These calculated values have been blurred a little, so none is exact.

We consider the Se impurity in HCP Co at T = 600 K, for which the approximate r2SCAN meta-GGA free energy of segregation to grain boundaries is about -0.31 eV.
In the case of the Si<sub>0.5</sub>Ge<sub>0.5</sub>/Si(001) interface containing Cu interstitials (1.69 x 10^14 cm^-2) (remark: another sort of site lies lower; the alloy is an ordered stand-in), the segregation energy (from the interior of Si) from approximate r2SCAN meta-GGA is about 0.01 eV.
As for the cubic HfO<sub>2</sub>(110)/tetragonal AlInP<sub>2</sub>(100) [zincblende (110)] interface, the conduction offset (film less substrate) with approximate r²SCAN+rVV10 with HSE06 band edges comes out at about 0.17 eV.
At the approximate HSE06 with spin–orbit coupling level, the electron barrier from the first layer into the second for the Ge/Si<sub>0.4375</sub>Ge<sub>0.46875</sub>Sn<sub>0.09375</sub> interface (substrate: Ge(001)) is about 0.3 eV.
For He diffusing interstitially in CaF<sub>2</sub> (Fm-3m, fluorite-type, q=0), approximate r2SCAN meta-GGA gives the migration barrier (in all three dimensions) as 1.6 eV.
Approximate HSE06 hybrid DFT | the C<sub>N</sub>–V<sub>Ga</sub> center in wurtzite GaN (P6<sub>3</sub>mc) (remark: C_N–v_Ga(0) can rearrange into a lower defect; C_N–v_Ga can rearrange into a lower defect) | binding energy (positive if they attract) (between neutral defects) | 2.71 eV
Note that the approximate r2SCAN meta-GGA migration barrier (along [0 1 0]) for diffusion of Al-site Ga via Al vacancies in Al<sub>2</sub>O<sub>3</sub> (C2/m, θ-phase, q=-3) is 2.85 eV.
Q: What is the approximate HSE06 hybrid DFT binding energy (positive if they attract) (between neutral defects) for the Ge<sub>In</sub>–Mg<sub>In</sub> center in bixbyite In<sub>2</sub>O<sub>3</sub> (Ia-3)? A: 2.5 eV.
For BiAl0.5Lu0.5O3/KTa0.5Nb0.5O3 on SrTiO3(001), the hole barrier from the first layer into the second at the approximate dielectric-dependent hybrid with spin–orbit coupling level of theory is about 0.45 eV.
The approximate r²SCAN with HSE06 band edges prediction for the hole barrier of the 3C-SiC(001)–TiPt<sub>3</sub> interface (remark: this method failed its lab check) is about 1.21 eV.
Approximate r2SCAN meta-GGA | the Si<sub>0.5</sub>Ge<sub>0.5</sub>/Si(001) heterojunction with Sn on an interfacial Ge or Si site (1.69 x 10^14 cm^-2) (remark: the alloy is an ordered stand-in) | segregation energy (from the interior of Si) | about 0.00 eV
